Crystal	Symmetry	Functional	Elastic modulus (E) [GPa]
Ba-Au-Zn compound Ba2AuZn	R3m	ML-r²SCAN+rVV10	14.6
In2NiGeO6	Pna21	ML-r²SCAN+U	194